Estimated by a model fitted to DFT

{"compound": "wurtzite AlN", "system": "Al in place of one N atom paired with a Li atom at an interstitial site", "method": "ML-HSE06", "binding energy (positive if they attract) (Al_N(+1) + Li_i(+1) → Al_N–Li_i(+2)) [eV]": 0.07}
{"compound": "zinc-blende GaAs", "system": "complex of Cu on the Ga site and a Re atom occupying a Ga site", "method": "ML-estimated HSE06", "association energy for Cu_Ga(-1) + Re_Ga(+1) → Cu_Ga–Re_Ga(0) [eV]": 0.85}
{"compound": "4H-SiC", "system": "Te_C-C_i complex", "method": "surrogate HSE06", "binding energy of the 0 complex [eV]": 2.37}
{"compound": "BeO", "system": "diffusing S interstitials, q = -2, wurtzite", "method": "ML-predicted r2SCAN", "long-range migration barrier [eV]": 2.35}
{"compound": "cuprite cuprous oxide", "space_group": "Pn-3m", "system": "diffusion of interstitial vanadium, q=+5", "method": "estimated hybrid DFT (HSE06)", "migration barrier [eV]": 1.1}
{"compound": "monoclinic HfO2", "system": "Ag on Hf's site next to interstitial O", "method": "surrogate HSE06", "remark": "shallow levels aren't counted", "transition level below conduction band (+1/0) [eV]": 4.72}
{"compound": "bulk 2H-MoS2", "system": "Se on S's site next to interstitial Mn", "method": "ML-HSE06", "binding energy with pair and constituents neutral [eV]": -0.02}
{"compound": "wurtzite GaN", "system": "nearest-neighbor pair of Zr in place of one Ga atom and a Re_Ga substitution", "method": "estimated HSE06", "binding energy (positive if they attract) (Re_Ga(+3) + Zr_Ga(+1) → Re_Ga–Zr_Ga(+4)) [eV]": -1.36}
{"compound": "InGaZnO4", "space_group": "P2/m", "system": "substitutional Ag on the Zn site and Ag substituting for Ga side by side, an ordered alloy", "method": "estimated HSE06", "remark": "shallow levels aren't counted", "transition level above valence band (+1/0) [eV]": 0.46}
{"compound": "rock-salt MgO", "system": "first-neighbour pair formed by one Na atom in place of a host Mg atom and the Te_O substitutional defect", "method": "ML-predicted HSE06", "binding energy associated with Na_Mg(-1) + Te_O(+1) → Na_Mg–Te_O(0) [eV]": 0.85}
{"compound": "zinc-blende CdTe", "system": "Cl on Te's site next to Ti on Cd's site", "method": "surrogate HSE06", "remark": "shallow levels aren't counted", "+3/+1 ionization level above the VBM [eV]": 0.31}
{"compound": "baddeleyite (ZrO2)", "system": "F at a site normally held by O immediately neighbouring a single In atom replacing Zr", "method": "ML-HSE06", "remark": "shallow levels aren't counted", "transition level below conduction band (+1/0) [eV]": 4.87}
{"compound": "zinc-blende GaP", "system": "complex of a Nb_Ga substitution and interstitial Cu", "method": "ML-estimated HSE06", "remark": "shallow levels aren't counted", "transition level above valence band (+2/+1) [eV]": 0.61}
{"compound": "HfZrO4", "space_group": "Pc", "system": "tungsten atom occupying a hafnium site paired with a nitrogen interstitial, an ordered alloy", "method": "surrogate HSE06", "neutral complex dissociation energy [eV]": 1.73}
{"compound": "2H-WS2", "space_group": "P63/mmc", "system": "La at a W site paired with a Se atom occupying a S site", "method": "estimated HSE06", "binding energy evaluated at mid-gap [eV]": -0.05}
{"compound": "α-Al2O3", "space_group": "R-3c", "system": "complex of In at an Al site and Y substituting for Al", "method": "estimated HSE06", "energy released by the reaction In_Al(0) + Y_Al(+1) → In_Al–Y_Al(+1) [eV]": 0.14}